Calculated results with some random noise added

Compound; System; Theory; Remark; Energy of the -1/-3 transition above the valence band top [eV]
α-quartz SiO2; substitutional magnesium on the silicon sublattice paired with a sodium interstitial; approximate HSE06; "the host may rearrange around Mg_Si–Na_i(-3); Mg_Si–Na_i(-3) may not be converged; at or just beyond a band edge in HSE06"; 8.01